formula & symmetry & method & ion-clamped dielectric constant \\
\hline
copper magnesium vanadium oxide CuMgVO4 & Cmcm & ML-r2SCAN & 5.35 \\
thallium copper fluoride Tl2CuF6 & Fm-3m & ML-HSE06 & 3.39 \\
cesium silver copper fluoride CsAgCuF5 & C2/c & ML-HSE06 & 3.30 \\
sodium lithium rhodium oxide NaLi2Rh3O6 & C2/m & ML-r2SCAN & 6.30 \\